formula; space group; system; theory; formation energy [eV]
Fe2 O8 Si2 Te1; Cm; neutral oxygen vacancy (V(O)), at the O-rich extreme; ML-r2SCAN+U; 3.44
FeVSi2O6; Pbca; neutral V vacancy, V-rich; ML-r²SCAN; 2.05